Task: estimate the ML-r²SCAN result for Al4Zn3Ga24Cu2 [P-31m, No. 162].
Answer: plasma energy 6.85 eV

Task: estimate the ML-r²SCAN result for Sc5SeTe4 [R-3m] (remark: without LO-TO splitting).
Answer: highest phonon wavenumber at q = 0 (without LO–TO splitting) 251 cm⁻¹

Task: estimate the ML-r2SCAN+rVV10 result for Tl(0001) deposited on Ga2O3(11−20) (corundum type) (remark: this method failed a lab check).
Answer: reversible work per unit area to separate the interface into two free surfaces 0.61 J/m²

Q: What does ML-r2SCAN with HSE06 band edges give for the LaSi/c-BN(001) contact (remark: this method failed a lab check)?
A: The Schottky barrier height for electrons is 3.35 eV.

Task: estimate the ML-HSE06 + SOC result for the In0.1875Al0.75Ga0.0625As/MgSTe (Te fraction 0.5) heterojunction, coherently strained to (001)-oriented InP (remark: this method failed a lab check).
Answer: conduction band offset (MgS0.5Te0.5 relative to In0.1875Al0.75Ga0.0625As) 0.37 eV

Task: estimate the ML-r2SCAN+U result for CrV2(AsO4)3 [C2/c, No. 15].
Answer: effective mass of electrons 10.8 m_0

Task: estimate the ML-r2SCAN+rVV10 with HSE06 band edges result for ML SnS on a Bi(01-12) electrode (remark: this method failed a lab check).
Answer: Schottky barrier height for electrons 1.01 eV

Task: estimate the ML model of the study of adsorption in HSE06 (starting from r2SCAN's structures) result for the (121) GdCuO3 surface [Pnma, No. 62].
Answer: HSE06-calculated hydrogen adsorption energy ΔE_H -2.41 eV